formula & symmetry & theory & binding energy per atom relative to free atoms (SOC included) [eV per atom] \\
\hline
TiMo & Fd-3m & ML-r²SCAN & 5.2 \\
HfBi2S & R-3m & ML-r²SCAN & 3.8 \\
SrZr11Au & C2/m & ML-r²SCAN & 5.1 \\
Zr4Mn3Ge6B15Ir39 & F-43m & ML-r²SCAN & 6.4 \\
Pd3Ni2Ba2 & P-1 & ML-r²SCAN & 3.9 \\
Hf6FeW & R-3 & ML-r²SCAN & 6.0 \\
TaPd4Au & Pmmm & ML-r²SCAN & 5.0 \\
F3Hf3TaN8 & R-3m & ML-r²SCAN & 6.2 \\
B2SPt9 & P4/mmm & ML-r²SCAN & 5.3 \\
Ti8AuAg3 & P4/mmm & ML-r²SCAN & 4.3 \\
Lu6Sn5Sb & C2/m & ML-r2SCAN+rVV10 & 4.6 \\
LiAuF4 & I4/mcm & ML-r²SCAN & 3.3 \\